Values estimated by a neural network (not first-principles results)

ML-r2SCAN on a learned potential's paths predicts that interstitial Mn (Mn_i) diffusion in ordered MnSe0.75S0.25 (Immm, orthorhombic) (ion charge: 2, path: the easiest) has a migration barrier of 0.68 eV.
ML-r2SCAN with HSE06 band edges gives an In_i center in Mg3InN3 (P4_1, tetragonal) (Δμ at the growth limit of lowest defect ΔH_f) (remark: further charges may be stable) a formation energy with Fermi level in mid gap of 3.22 eV.
ML-r²SCAN gives Ca3Cu3(AsO4)4 (P2_1/c, monoclinic) (remark: without LO-TO splitting) a top optical phonon of 899 cm-1.
ML-r²SCAN predicts that BaGd2O5 (P2_1/c, monoclinic) has a predicted band gap of 3.62 eV.